ML estimates:

We ran ML-r2SCAN with HSE06's shift on amorphous Al-B-La-O-N (cation ratio Al:B:La = 57:26:17, N/(N+O) = 0.38) (remark: a learned potential made the glass; this method failed a lab check) and found that its estimated Tauc gap is 4.65 eV. We ran ML-r²SCAN on Ce2FeGe2 (space group C2/m, no. 12) and found that its bulk modulus is 65 GPa.